All values below are estimates from a machine-learned model of what the named method would give, not calculations or measurements. Some random noise has been added.

Going by ML-estimated r2SCAN, the minimum segregation energy (interface minus semiconductor interior, at the most favourable site) for an extra C atom between lattice sites placed at the Yb-on-Si(110) interface (remark: an idealized interface) should be -2.1 eV.
For one Ni atom in an interstitial position trapped at the Zr vacancy in ZrSiO4 (I41/amd) (remark: all defects neutral), the pairwise binding energy expected from ML-estimated HSE06 is 9.9 eV.
Entry for the first-neighbour pair formed by Al at an interstitial site and Cu on the Si sublattice in Si (Fd-3m) (remark: all defects neutral): ML-estimated HSE06 defect-pair binding energy = 3.2 eV.
The ML-estimated HSE06 binding energy for a pair of adjacent defects in Si (Fd-3m) comprising Ga on a host lattice site and interstitial Na (remark: all defects neutral) is 1.33 eV.
Note on the vacancy-centred Zn3TeV cluster in silicon: full dissociation energy (cost of separating the cluster into a vacancy and individual dopants, all neutral) with ML-estimated HSE06 is about 8.4 eV.
System: a single S3SeV defect in Si (Fd-3m); functional: ML-estimated HSE06; overall cluster binding energy (all species neutral, positive when more stable than the fully separated parts): 11.0 eV.
If ML-estimated HSE06 is used for monolayer WSe2 containing Bi on the W sublattice and the Cr adatom as nearest neighbours, the resulting neutral-pair binding energy (positive when the pair is more stable than its separate neutral parts) is 2.61 eV.
For the nearest-neighbour configuration of an interstitial Cu atom and a single O atom replacing Te in zinc-blende CdTe (remark: all defects neutral), we find the ML-estimated HSE06 binding energy to be 0.1 eV.
What does ML-estimated r2SCAN give for the interface segregation energy (referenced to the dopant inside the semiconductor, negative if the best interface site attracts it) of a single N atom replacing Si sitting between the Y film and the Si(111) surface (remark: an idealized interface)? -2.0 eV.
ML-estimated r2SCAN+rVV10 impurity-modified work of separation for CoSi2(111) (fluorite structure) covered first with O at 1.43 monolayer coverage and then with Bi(0001) (remark: this method has passed no lab check, and failed one on pairs that react): 0.4 J/m2.
The predicted interface segregation energy for substitutional Se on the Si site at the interface of Rh2Sn on Si(111) (remark: an idealized interface), using ML-estimated r2SCAN, is about -1.70 eV.
